Machine-learning estimates, not calculations

Within ML-estimated r2SCAN+rVV10, P6/mmm VB2(10-11) on P4/mmm TiAl(110) is found to have a work of separation of 3.66 J m⁻².

tetragonal MoSi2(101)/hexagonal InGaO3(10-10) was studied in ML-estimated r2SCAN+rVV10 (remark: this method failed a lab check: work of separation), where its work of separation equals 1.6 J m⁻².

Within ML-estimated r2SCAN+rVV10, the ThO2(111)/CuAu(101) interface (remark: this method failed a lab check: a work of adhesion's change between two substrates) is found to have a work of separation of 0.78 J m⁻².

Within ML-estimated r2SCAN+rVV10, tetragonal Hf2Si(001)/orthorhombic PbCl2(100) (remark: this method failed a lab check: work of separation) is found to have a work of separation of 2.12 J m⁻².

Within ML-estimated r2SCAN+rVV10, L10 NbIr(101)/monoclinic TaS3(10-1) is found to have a work of separation of 1.66 J m⁻².

the Zr-terminated ZrB2(0001)/Ir(001) interface was studied in ML-estimated r2SCAN+rVV10 (remark: this method has passed no lab check, and failed one on pairs that react), where its work of separation equals 6.74 J m⁻².

Within ML-estimated r2SCAN+rVV10, cubic InP(100)/cubic BaZrO3(110) is found to have a work of separation of 0.73 J m⁻².

Within ML-estimated r2SCAN+rVV10, C15 YPt2(111)/cubic ZnS(110) (remark: this method failed a lab check: work of separation) is found to have a work of separation of 1.85 J m⁻².

Within ML-estimated r2SCAN+rVV10, β-Ta2N(0001)/C15 NdMg2(111) is found to have a work of separation of 3.24 J m⁻².

Within ML-estimated r2SCAN+rVV10, the NbC(110)/Pd(111) interface (remark: this method has passed no lab check, and failed one on pairs that react) is found to have a work of separation of 4.21 J m⁻².

bcc W(110)/orthorhombic LiC(011) was studied in ML-estimated r2SCAN+rVV10 (remark: this method failed a lab check: work of separation), where its work of separation equals 1.97 J m⁻².

Within ML-estimated r2SCAN+rVV10, trigonal Ti3O(10-10)/trigonal IrGe4(0001) is found to have a work of separation of 3.45 J m⁻².

rhombohedral KErS2(0001)/β-KBiS2(11-20) was studied in ML-estimated r2SCAN+rVV10, where its work of separation equals 0.4 J m⁻².

Within ML-estimated r2SCAN+rVV10, the PtSi(111)/NiAl(110) interface (remark: this method has passed no lab check, and failed one on pairs that react) is found to have a work of separation of 2.84 J m⁻².

Within ML-estimated r2SCAN+rVV10, Im-3m V(100) on Pnma TiB(001) is found to have a work of separation of 6.81 J m⁻².

fcc Pt(111)/cubic ScPt3(111) was studied in ML-estimated r2SCAN+rVV10, where its work of separation equals 4.48 J m⁻².

orthorhombic LaCrO3(100)/cubic BaF2(110) was studied in ML-estimated r2SCAN+rVV10, where its work of separation equals 0.87 J m⁻².

tetragonal Pt3Ge(101)/perovskite GdScO3(110) was studied in ML-estimated r2SCAN+rVV10 (remark: this method failed a lab check: work of separation), where its work of separation equals 1.43 J m⁻².

L12 VRh3(100)/rhombohedral Ga2O3(10-11) was studied in ML-estimated r2SCAN+rVV10 (remark: this method failed a lab check: work of separation), where its work of separation equals 3.04 J m⁻².

zircon-type HfSiO4(100)/δ-ZnCl2(010) was studied in ML-estimated r2SCAN+rVV10, where its work of separation equals 0.88 J m⁻².

Within ML-estimated r2SCAN+rVV10, the Pd2Si(11−21)/Ce(111) interface (remark: this method has passed no lab check, and failed one on pairs that react) is found to have a work of separation of 2.91 J m⁻².

cubic ScPt3(100)/tetragonal Zr3Te(110) was studied in ML-estimated r2SCAN+rVV10, where its work of separation equals 5.31 J m⁻².

Within ML-estimated r2SCAN+rVV10, cubic Ir(111)/cubic Yb(100) is found to have a work of separation of 3.4 J m⁻².

tetragonal CoSn2(110)/MAX-phase Ti2GaN(10-11) was studied in ML-estimated r2SCAN+rVV10, where its work of separation equals 2.18 J m⁻².

Within ML-estimated r2SCAN+rVV10, tetragonal CuGaS2(101)/tetragonal ZnGeP2(101) is found to have a work of separation of 0.98 J m⁻².

fcc Au(110)/L12 Ni3Si(100) was studied in ML-estimated r2SCAN+rVV10, where its work of separation equals 3.15 J m⁻².

Within ML-estimated r2SCAN+rVV10, MAX-phase Ti2GaN(0001)/perovskite CaSnO3(100) (remark: this method failed a lab check: work of separation) is found to have a work of separation of 4.48 J m⁻².

Within ML-estimated r2SCAN+rVV10, tetragonal HfH2(112)/tetragonal Nb3Si2(110) is found to have a work of separation of 2.89 J m⁻².

AlB2-type ThNi2(0001)/D03 LaMg3(111) was studied in ML-estimated r2SCAN+rVV10, where its work of separation equals 3.31 J m⁻².

hexagonal HfB2(10-11)/cubic SrMg(100) was studied in ML-estimated r2SCAN+rVV10, where its work of separation equals 2.2 J m⁻².

orthorhombic Nb5B6(010)/tetragonal LuVO4(110) was studied in ML-estimated r2SCAN+rVV10 (remark: this method failed a lab check: work of separation), where its work of separation equals 2.24 J m⁻².

Within ML-estimated r2SCAN+rVV10, α-V2C(110)/hexagonal MoSe2(0001) (remark: this method failed a lab check: work of separation) is found to have a work of separation of 1.84 J m⁻².